| Formula | Space group | Method | Interband ε2 (5 eV) |
|---|---|---|---|
| AgMn2O6 | P-31m | ML-r2SCAN+U+rVV10 | 4.97 |
| Y3Sc2Zn3 | Immm | ML-r2SCAN | 5.38 |
| MgIr2Ga | Fm-3m | ML-r2SCAN | 6.62 |
| Y3O2Se | P63/mmc | ML-r2SCAN | 2.62 |